Machine-learning estimates, not calculations

[ML-estimated HSE06] monoclinic HfO2 [P21/c], Al on the Hf site next to a Cu_Hf substitution (remark: shallow levels aren't counted): transition level above valence band (-1/-2) = 1.41 eV
[surrogate HSE06] α-Al2O3, nearest-neighbor pair of an Y_Al substitution and iron in place of one aluminum atom (remark: shallow levels aren't counted): -1/-2 ionization level above the VBM = 7.35 eV
[ML-HSE06] α-quartz SiO2 [P3221], complex of lithium in place of one silicon atom and a Cu_i interstitial (remark: shallow levels aren't counted): transition level for -1/-2 relative to the VBM = 4.37 eV